According to ML-r²SCAN, Hf₄N₃Cl (space group R-3m) has a predicted band gap of 0.00 eV. At the ML-r²SCAN level, Ni₈ZrY₇Sb₈ (space group P6₃/mmc) shows a predicted band gap of 0.00 eV. At the ML-r²SCAN level, Al₂La₅Si₇ (space group C2/m) shows a predicted band gap of 0.00 eV. At the ML-r²SCAN level, AuAg₄Ni₄ (space group I4/mmm) shows a predicted band gap of 0.00 eV.